Rough figures, taken from calculations and perturbed at random.

Property: partition energy (inside Si0.5Ge0.5 less inside Si); system: substitutional In on Ge or Si sites at the Si0.5Ge0.5/Si(110) interface (1.19×10¹⁴ per cm²) (remark: the alloy is an ordered stand-in); approximate r2SCAN value: -0.25 eV.
[approximate HSE06] The partition energy (inside Al0.25Ga0.75N less inside GaN) for indium sitting on aluminum or gallium sites where the Al0.25Ga0.75N layer meets the underlying GaN(0001) (2.85×10¹⁴ per cm²) is about -0.23 eV.
Approximate r2SCAN puts the partition energy (inside In0.5Al0.5As less inside InP) for selenium sitting on arsenic or phosphorus sites where the In0.5Al0.5As layer meets the underlying InP(001) (1.43×10¹⁴ per cm²) at 0.12 eV.
What does approximate r2SCAN give for the partition energy (inside GaAs less inside Ge) of Li as an interstitial at the interface of GaAs on Ge(001) (1.55×10¹⁴ per cm²)? about 0.1 eV.
Property: partition energy (inside AlN less inside GaN); system: tin sitting on aluminum or gallium sites where the AlN layer meets the underlying GaN(0001) (2.85×10¹⁴ per cm²); approximate r2SCAN value: 0.24 eV.
Approximate r2SCAN partition energy (inside Si0.75Ge0.25 less inside Si) for H as an interstitial at the interface of Si0.75Ge0.25 on Si(110) (1.19×10¹⁴ per cm²) (remark: the alloy is an ordered stand-in): 0.0 eV.
Result for magnesium sitting on aluminum or gallium sites where the Al0.25Ga0.75N layer meets the underlying GaN(0001) (2.85×10¹⁴ per cm²), approximate r2SCAN level, partition energy (inside Al0.25Ga0.75N less inside GaN): about 0.1 eV.
When Ga in place of Ge or Si at the interface of Si0.75Ge0.25 on Si(110) (1.19×10¹⁴ per cm²) (remark: the alloy is an ordered stand-in) is treated with approximate r2SCAN, the partition energy (inside Si0.75Ge0.25 less inside Si) is about -0.2 eV.
The partition energy (inside In0.5Al0.5As less inside In0.5Ga0.5As) for Mg in place of Al, Ga or In at the interface of In0.5Al0.5As on In0.5Ga0.5As(001) (1.44×10¹⁴ per cm²), according to approximate HSE06, is about 0.11 eV.
The approximate HSE06 value of the partition energy (inside GaP less inside Si) for Cu_i at the GaP/Si(001) heterointerface (1.69×10¹⁴ per cm²) is 0.7 eV.
Here the partition energy (inside AlN less inside GaN) for Zn in place of Al or Ga at the interface of AlN on GaN(0001) (2.85×10¹⁴ per cm²) is given by approximate HSE06 as 0.12 eV.
For the partition energy (inside In0.25Ga0.75As less inside GaAs) for scandium sitting on gallium or indium sites where the In0.25Ga0.75As layer meets the underlying GaAs(001) (1.56×10¹⁴ per cm²), the approximate HSE06 value is about -0.31 eV.
Estimated partition energy (inside Si0.75Ge0.25 less inside Si) for substitutional Pb on Ge or Si sites at the Si0.75Ge0.25/Si(001) interface (1.69×10¹⁴ per cm²) (remark: the alloy is an ordered stand-in) (approximate r2SCAN): about 0.03 eV.
What does approximate HSE06 give for the partition energy (inside Si0.5Ge0.5 less inside Si) of substitutional Ga on Ge or Si sites at the Si0.5Ge0.5/Si(001) interface (1.69×10¹⁴ per cm²) (remark: the alloy is an ordered stand-in)? about -0.28 eV.
Question: For substitutional In on Ge or Si sites at the Si0.5Ge0.5/Si(111) interface (1.95×10¹⁴ per cm²) (remark: the alloy is an ordered stand-in), what is the partition energy (inside Si0.5Ge0.5 less inside Si) in approximate HSE06? Answer: -0.2 eV.
